Machine-learning estimates, not calculations

According to surrogate r2SCAN+rVV10, Hf(101̄1) (P6₃/mmc)/Sr(0001) (P6₃/mmc) has a work of separation of 1.7 J/m².

According to surrogate r2SCAN+rVV10, Fm-3m Ag(100) on Pnma AlO2H(100) (remark: this method failed a lab check: work of separation) has a work of separation of 0.4 J/m².

At the surrogate r2SCAN+rVV10 level, Y₂Si₂O₇(110) (C2/m)/C(111) (Fd3̄m) shows a work of separation of 1.7 J/m².

According to surrogate r2SCAN+rVV10, BeAl₂O₄(101) (olivine type) with a W(110) overlayer (remark: this method failed a lab check: a work of adhesion's change between two substrates) has a work of separation of 2.1 J/m².